Estimated by a model fitted to DFT

[ML-estimated HSE06 hybrid DFT] monoclinic HfO2 [P21/c, no. 14], Ba-for-Hf substitution complexed with a Cu-for-Hf substitution (remark: shallow levels aren't counted): (2−/3−) level relative to the valence band maximum = 2.14 eV
[surrogate HSE06 hybrid DFT] 2H-WSe2 [P63/mmc], F on Se's site next to Si on Se's site: E_bind for (F_Se–Si_Se)′ from F_Se^{×} + Si_Se′ (energy cost of separating the pair) = 1.01 eV
[ML-estimated HSE06 hybrid DFT] α-Al2O3, Ca-for-Al substitution complexed with a Cd-for-Al substitution: E_bind for (Ca_Al–Cd_Al)′′ from Ca_Al′ + Cd_Al′ (energy cost of separating the pair) = -0.43 eV
[ML-HSE06 hybrid DFT] rhombohedral perovskite LaAlO3, B-for-Al substitution complexed with a Ta-for-La substitution: E_bind for Fermi energy at the conduction band edge (energy cost of separating the pair) = 0.31 eV
[ML-HSE06 hybrid DFT] C [Fd-3m, no. 227], vacancy complexed with an interstitial Ni atom: E_bind for Fermi energy at mid-gap (energy cost of separating the pair) = 6.17 eV
[estimated HSE06 hybrid DFT] monoclinic ZrO2 [P21/c], Al on Zr's site next to interstitial O: E_bind for (Al_Zr–O_i)^{×} from Al_Zr′ + O_i^{•} (energy cost of separating the pair) = 1.13 eV
[ML-predicted HSE06 hybrid DFT] zinc-blende GaAs [F-43m], S on As's site next to interstitial Na (remark: shallow levels aren't counted): (2+/0) level's depth below the conduction band minimum = 0.23 eV
[ML-predicted HSE06 hybrid DFT] A-type La2O3, As-for-O substitution complexed with the O vacancy: E_bind for (As_O–V_O)′ from As_O′ + V_O^{×} (energy cost of separating the pair) = 0.51 eV
[ML-HSE06 hybrid DFT] wurtzite AlN [P63mc, no. 186], As-for-N substitution complexed with a Si-for-Al substitution (remark: shallow levels aren't counted): (+/−) level's depth below the conduction band minimum = 0.53 eV
[ML-estimated HSE06 hybrid DFT] β-Ga2O3 [C2/m, no. 12], C-for-O substitution complexed with a W-for-Ga substitution: E_bind for Fermi level at the host's own trapped hole's level (energy cost of separating the pair) = -3.31 eV
[surrogate HSE06 hybrid DFT] MgO [Fm-3m], C on Mg's site next to C on Mg's site (remark: shallow levels aren't counted): (0/2−) level's depth below the conduction band minimum = 1.39 eV
[ML-predicted HSE06 hybrid DFT] alpha-SnO, P-for-Sn substitution complexed with the Sn vacancy: E_bind for (P_Sn–V_Sn)^{×} from P_Sn^{•} + V_Sn′′ + h⁺ (energy cost of separating the pair) = 0.83 eV